Surrogate-model predictions

Crystal & Symmetry & Case & Method & Result \\
\hline
HfO2 & Pca21 & Na occupying one Hf site and the Be-on-Hf substitution on neighbouring sites & ML-estimated HSE06 & association energy for Be_Hf(0) + Na_Hf(-1) → Be_Hf–Na_Hf(-1) 1.88 eV \\
wurtzite GaN & - & nearest-neighbor pair of W substituting for Ga and Si at a Ga site & ML-predicted HSE06 & binding energy (positive if they attract) (Si_Ga(+1) + W_Ga(0) + e⁻ → Si_Ga–W_Ga(0)) 0.13 eV \\
3C-SiC & F-43m & Al on C's site next to Y on Si's site & ML-HSE06 & binding energy (positive if they attract) (Al_C(+2) + Y_Si(0) → Al_C–Y_Si(+2)) 1.96 eV \\
theta-Al2O3 & C2/m & complex of Ga substituting for Al and a P atom occupying an Al site & surrogate HSE06 & binding energy (Fermi level at the valence band's top) -0.03 eV \\